Surrogate-model predictions

ML-estimated HSE06 gives B on Si's site next to interstitial Si in β-Si3N4 (P63/m) an E_b (B_Si^{-} + Si_i^{2-} -> (B_Si-Si_i)^{3-}, positive if bound) of -0.25 eV.